Properties predicted by machine learning for possibly hypothetical materials (not calculations)

## Sb2S3(100) (Pnma)/InNbO4(110) (P2/c) stack
ML-r2SCAN+rVV10 with HSE06 band edges results
band offset VBM(Sb2S3) − VBM(InNbO4): 2.3 eV

## Al4SP3 (P-43m), (111)-oriented surface
ML-r²SCAN results
surface energy σ: 0.7 J/m²

## Zn2P4H8N2O5 (C2/c), N_O + O_N antisite pair, charge: 0
ML-r2SCAN+rVV10 results
ΔE for site exchange of a nearby atom pair: 1.2 eV

## amorphous Si40C60 at 2.253 g/cm³
ML-r²SCAN results
remark: a learned potential made the glass
dielectric constant κ (static): 11

## NiGe3O8 (R-3m)
ML-r2SCAN+U results
estimated bandgap energy: 1.8 eV

## Mo7Tc (P4/mmm), (312)-oriented surface
ML-r²SCAN results
E_vac − EF: 4.0 eV

## Mo4PtSnN2 (P2/m), (12-2)-oriented surface
an ML model of the study of adsorption in HSE06 (starting from r2SCAN's structures) results
ΔE_H* (HSE06): -0.7 eV

## InGaP2 (I-42d), oxygen-on-phosphorus substitution (O_P)
ML-HSE results
remark: further charges may be stable
(0/-) acceptor level above the valence band: 1.4 eV

## MgRh4Zn2Sn (P4/mmm)
ML-r²SCAN results
estimated bandgap energy: 0.0 eV

## amorphous Ba38Se32Te30
ML-r2SCAN+rVV10 results
remark: a learned potential made the glass
Young's modulus: 28 GPa

## Cu6Au3B2Ca4 (C2/m)
ML-r²SCAN results
estimated bandgap energy: 0.0 eV

## V3GaZrN (P-3m1)
ML-r²SCAN results
ωp: 2.2 eV

## As2OF8 (P2/c)
ML-r²SCAN results
clamped-ion permittivity ε∞ computed with the r2SCAN functional: 2.1

## AlP(110) (F-43m)/IrF3(10-14) (R-3c), fit 2
ML-r2SCAN+rVV10 results
remark: this method failed a lab check
work of separation per unit area: 3.0 J/m²

## Gd2Pt2O7 (Fd-3m)
ML-r2SCAN, quasi-harmonic to first order results
r²SCAN orientation-averaged coefficient of linear thermal expansion at room temperature: 6 ppm/°C

## BaNiAl3 (Fmmm)
ML-r²SCAN results
estimated bandgap energy: 0.0 eV